The V$_{Rb}$ (q = 0) defect in Rb$_{2}$MgF$_{6}$ [P4$_{2}$/mnm, tetragonal] (Rb-rich) was studied in ML-DFT (r2SCAN), where its ΔM$_{net}$ equals 0.9 μB.